# Learned estimates of DFT results for possibly hypothetical materials

We ran ML-r²SCAN+rVV10 on Zn2MnSe3 [Cc] (remark: without LO-TO splitting) and found that its top optical phonon is 234 cm-1. We ran ML-r²SCAN with HSE06 band edges on HfSi2 on 4H-SiC(000-1) (remark: this method failed a lab check) and found that its electron barrier is 1.66 eV. When C5H11Cl2O3V [P-1] is calculated with ML-r²SCAN+rVV10, the estimated band gap is 2.11 eV. We ran ML-r²SCAN+rVV10 with HSE06 band edges on CuPd(110)/Li2SiO3(100) (lithium metasilicate type) and found that its electron barrier is 3.69 eV. We ran ML-HSE06 on RbCr3S5 [I4mm] and found that its estimated band gap is 2.09 eV. We ran ML-r²SCAN+rVV10 with HSE06 band edges on ML GaTe supported on ZrC(100) (remark: this method failed a lab check) and found that its electron barrier is 0.49 eV. We ran ML-PBEsol on Sn2NbSb [P4/mmm] and found that its phonon-limited resistivity at 300 K is 31.2 μΩ cm. When Ba2NiRhO6 [Fm-3m] is calculated with ML-r²SCAN+U (remark: without LO-TO splitting), the top optical phonon is 661 cm-1. When amorphous Al47Sr39La14 oxide is calculated with an ML model of a learned potential, the density is 4.06 g/cm³. When the CaS(100) [Fm-3m]/KI(110) [Fm-3m] heterointerface, coincidence cell 3 is calculated with ML-r²SCAN+rVV10 with HSE06 band edges, the valence offset (film less substrate) is 0.75 eV. We ran ML-HSE06 on Sc2FeRhO7 [Imma] and found that its estimated band gap is 0.72 eV. We ran ML-r²SCAN+rVV10 on NbO2(100) [I41/a] with a BaSnO3(100) [Pm-3m] overlayer (remark: this method failed a lab check) and found that its work of separation is 1.70 J/m².